crystal & theory & remark & ΔVt [V] \\
\hline
a-SiO₂/(La,Mo)Ox/a-HfO₂ (La:Mo = 75:25 in the interlayer) & ML-r2SCAN meta-GGA & a learned potential made the glass; this method failed a lab check; the HfO2 is largely crystalline & -0.517 \\
amorphous SiO₂/HfO₂ gate stack with 10.9×10¹⁴ cations/cm² in its 50% P–50% Ce oxide dipole layer & ML-r2SCAN meta-GGA & a learned potential made the glass; this method failed a lab check; the HfO2 is largely crystalline & -0.591 \\
a-SiO₂/(P,W)Ox/a-HfO₂ (P:W = 50:50 in the interlayer) & ML-r2SCAN meta-GGA & a learned potential made the glass; this method failed a lab check; the HfO2 is largely crystalline & -0.353 \\
a-SiO₂/(Bi,Sn)Ox/a-HfO₂ (Bi:Sn = 50:50 in the interlayer) & ML-r2SCAN meta-GGA & a learned potential made the glass; this method failed a lab check; the HfO2 is largely crystalline & -0.371 \\
a-SiO₂/(Po,Zr)Ox/a-HfO₂ (Po:Zr = 75:25 in the interlayer) & ML-r2SCAN meta-GGA & a learned potential made the glass; this method failed a lab check; the HfO2 is largely crystalline & -0.782 \\
amorphous SiO2/HfO2 with an oxide layer of 75% Mo and 25% Y & ML-r2SCAN meta-GGA & a learned potential made the glass; this method failed a lab check; the HfO2 is largely crystalline & -0.256 \\
amorphous SiO2/HfO2 with an oxide layer of 75% Yb and 25% Nb & ML-r2SCAN meta-GGA & a learned potential made the glass; this method failed a lab check; the HfO2 is largely crystalline & -0.135 \\
a-SiO₂/(Sc,Ta)Ox/a-HfO₂ (Sc:Ta = 75:25 in the interlayer) & ML-r2SCAN meta-GGA & a learned potential made the glass; this method failed a lab check; the HfO2 is largely crystalline & -0.100 \\
amorphous SiO2/HfO2 with an oxide layer of 75% Sc and 25% Sr & ML-r2SCAN meta-GGA & a learned potential made the glass; this method failed a lab check; the HfO2 is largely crystalline & -0.453 \\
a-SiO₂/(Sc,Sm)Ox/a-HfO₂ (Sc:Sm = 75:25 in the interlayer) & ML-r2SCAN meta-GGA & a learned potential made the glass; this method failed a lab check; the HfO2 is largely crystalline & -0.225 \\
amorphous SiO2/HfO2 with an oxide layer of 75% Ge and 25% Pa & ML-r2SCAN meta-GGA & a learned potential made the glass; this method failed a lab check; the HfO2 is largely crystalline & -0.129 \\
amorphous SiO₂/HfO₂ gate stack with 10.9×10¹⁴ cations/cm² in its 50% Mo–50% Zr oxide dipole layer & ML-r2SCAN meta-GGA & a learned potential made the glass; this method failed a lab check; the HfO2 is largely crystalline & -0.177 \\
a-SiO₂/(Ho,Mg)Ox/a-HfO₂ (Ho:Mg = 50:50 in the interlayer) & ML-r2SCAN meta-GGA & a learned potential made the glass; this method failed a lab check; the HfO2 is largely crystalline & -0.343 \\
amorphous SiO2/HfO2 with an oxide layer of 50% Sr and 50% La & ML-r2SCAN meta-GGA & a learned potential made the glass; this method failed a lab check; the HfO2 is largely crystalline & -0.947 \\
amorphous SiO2/HfO2 with an oxide layer of 75% Sc and 25% Sn & ML-r2SCAN meta-GGA & a learned potential made the glass; this method failed a lab check; the HfO2 is largely crystalline & -0.148 \\
amorphous SiO2/HfO2 with an oxide layer of 50% Nd and 50% Ra, at 3.6×10¹⁴ cations/cm² & ML-r2SCAN meta-GGA & a learned potential made the glass; this method failed a lab check; the HfO2 is largely crystalline & -0.881 \\
a-SiO₂/(Ta,Sc)Ox/a-HfO₂ (Ta:Sc = 75:25 in the interlayer) & ML-r2SCAN meta-GGA & a learned potential made the glass; this method failed a lab check; the HfO2 is largely crystalline & -0.119 \\
a-SiO₂/(Pm,Dy)Ox/a-HfO₂ (Pm:Dy = 75:25 in the interlayer) & ML-r2SCAN meta-GGA & a learned potential made the glass; this method failed a lab check; the HfO2 is largely crystalline & -0.515 \\
amorphous SiO2/HfO2 with an oxide layer of 75% Li and 25% Tl & ML-r2SCAN meta-GGA & a learned potential made the glass; this method failed a lab check; the HfO2 is largely crystalline & -1.044 \\
a-SiO₂/(Nb,Te)Ox/a-HfO₂ (Nb:Te = 75:25 in the interlayer) & ML-r2SCAN meta-GGA & a learned potential made the glass; this method failed a lab check; the HfO2 is largely crystalline & -0.476 \\
a-SiO₂/(Ba,V)Ox/a-HfO₂ (Ba:V = 50:50 in the interlayer) & ML-r2SCAN meta-GGA & a learned potential made the glass; this method failed a lab check; the HfO2 is largely crystalline & -0.775 \\
amorphous SiO2/HfO2 with an oxide layer of 75% Be and 25% Tb & ML-r2SCAN meta-GGA & a learned potential made the glass; this method failed a lab check; the HfO2 is largely crystalline & -0.086 \\
amorphous SiO2/HfO2 with an oxide layer of 75% Ba and 25% P & ML-r2SCAN meta-GGA & a learned potential made the glass; this method failed a lab check; the HfO2 is largely crystalline & -1.179 \\
a-SiO₂/(Ag,Y)Ox/a-HfO₂ (Ag:Y = 50:50 in the interlayer) & ML-r2SCAN meta-GGA & a learned potential made the glass; this method failed a lab check; the HfO2 is largely crystalline & -0.855 \\
a-SiO₂/(Ce,Sm)Ox/a-HfO₂ (Ce:Sm = 75:25 in the interlayer) & ML-r2SCAN meta-GGA & a learned potential made the glass; this method failed a lab check; the HfO2 is largely crystalline & -0.476 \\
a-SiO₂/(Mg,Sr)Ox/a-HfO₂ (Mg:Sr = 50:50 in the interlayer) & ML-r2SCAN meta-GGA & a learned potential made the glass; this method failed a lab check; the HfO2 is largely crystalline & -0.820 \\
amorphous SiO2/HfO2 with an oxide layer of 75% Ga and 25% Sn & ML-r2SCAN meta-GGA & a learned potential made the glass; this method failed a lab check; the HfO2 is largely crystalline & 0.082 \\
a-SiO₂/(Nd,Mg)Ox/a-HfO₂ (Nd:Mg = 75:25 in the interlayer) & ML-r2SCAN meta-GGA & a learned potential made the glass; this method failed a lab check; the HfO2 is largely crystalline & -0.543 \\
a-SiO₂/(Th,Mg)Ox/a-HfO₂ (Th:Mg = 75:25 in the interlayer) & ML-r2SCAN meta-GGA & a learned potential made the glass; this method failed a lab check; the HfO2 is largely crystalline & -0.387 \\
a-SiO₂/(Ca,W)Ox/a-HfO₂ (Ca:W = 50:50 in the interlayer) & ML-r2SCAN meta-GGA & a learned potential made the glass; this method failed a lab check; the HfO2 is largely crystalline & -0.493 \\
a-SiO₂/(Eu,Sc)Ox/a-HfO₂ (Eu:Sc = 50:50 in the interlayer) & ML-r2SCAN meta-GGA & a learned potential made the glass; this method failed a lab check; the HfO2 is largely crystalline & -0.275 \\
amorphous SiO2/HfO2 with an oxide layer of 50% Ca and 50% Zr & ML-r2SCAN meta-GGA & a learned potential made the glass; this method failed a lab check; the HfO2 is largely crystalline & -0.494 \\